Machine-learning estimates, not calculations

alpha-SnO (#129), Si incorporated on the Sn sublattice adjacent to N incorporated on the O sublattice
functional: ML-predicted HSE06
remark: shallow levels aren't counted
(0/-1) CTL below the CBM: 0.33 eV

bixbyite In2O3 (Ia-3), N on O's site next to Ta on In's site
functional: estimated HSE06
remark: shallow levels aren't counted
(+3/+1) CTL below the CBM: 1.66 eV